Calculated results with some random noise added

Task: estimate the approximate hybrid DFT (HSE06) result for S on O's site next to Sc on Hf's site in monoclinic HfO2 (P21/c) (remark: a level of S_O–Sc_Hf may be missing).
Answer: E_bind (S(O)⁴⁺ + Sc(Hf)⁻ -> (S(O)-Sc(Hf))³⁺, positive = bound) 1.7 eV

Task: estimate the approximate hybrid DFT (HSE06) result for Ta on Hf's site next to a vacancy of Hf in HfZrO4 (Pc) (an ordered alloy) (remark: Ta_Hf–v_Hf(-4) may not be converged).
Answer: E(3−/4−) - E_VBM 5.08 eV

Q: What does approximate hybrid DFT (HSE06) give for a complex of oxygen in an interstitial position and scandium substituting for silicon in 4H-SiC (P6₃mc, hexagonal)?
A: The E_bind (Sc(Si)⁰ + Oᵢ⁰ -> (Sc(Si)-Oᵢ)⁰, positive = bound) is 1.51 eV.

Q: What does approximate hybrid DFT (HSE06) give for a complex of manganese in an interstitial position and boron on a lattice site in diamond cubic Si (remark: at or just beyond a band edge in HSE06)?
A: The E(0/−) - E_VBM is 1.25 eV.